Estimated by a model fitted to DFT

* polar orthorhombic HfO2, Fe_i-H_i pair: ML-HSE06 pair binding energy (Fe_i(0) + H_i(+1) → Fe_i–H_i(+1)) 0.24 eV
* wurtzite GaN, Be_Ga-Sr_Ga pair: surrogate HSE06 Fermi-level-dependent binding energy at mid-gap -0.12 eV